{"compound": "SnAgSbSe3", "space_group": "P3m1", "method": "ML-r2SCAN+rVV10", "energy of formation [eV/atom]": -0.27}
{"compound": "CaMgInSb2", "space_group": "R-3m", "method": "ML-r2SCAN+rVV10", "energy of formation [eV/atom]": -0.63}
{"compound": "Zn2InF7", "space_group": "P21/c", "method": "ML-DFT (r2SCAN)", "energy of formation [eV/atom]": -2.67}
{"compound": "O2PtZn2", "space_group": "C2/m", "method": "ML-DFT (r2SCAN)", "energy of formation [eV/atom]": -1.12}
{"compound": "Tm2BaTe4", "space_group": "Pnma", "method": "ML-r2SCAN+rVV10", "energy of formation [eV/atom]": -1.83}
{"compound": "AlSnPm2Rh4", "space_group": "R-3m", "method": "ML-DFT (r2SCAN)", "energy of formation [eV/atom]": -0.84}
{"compound": "C14H17NS2", "space_group": "P21", "method": "ML-r2SCAN+rVV10", "energy of formation [eV/atom]": -0.03}
{"compound": "C14H10F2O4S2", "space_group": "P-1", "method": "ML-r2SCAN+rVV10", "energy of formation [eV/atom]": -0.31}
{"compound": "Au7Hg", "space_group": "R-3m", "method": "ML-BEEF-vdW", "energy of formation [eV/atom]": 0.03}
{"compound": "Cu4Y2Ge3Si", "space_group": "P-4m2", "method": "ML-r2SCAN+rVV10", "energy of formation [eV/atom]": -0.53}
{"compound": "InMg2AgS4", "space_group": "Cmmm", "method": "ML-DFT (r2SCAN)", "energy of formation [eV/atom]": -1.06}
{"compound": "Au3Na5Si4O12", "space_group": "C2/m", "method": "ML-hybrid DFT (HSE06)", "energy of formation [eV/atom]": -2.01}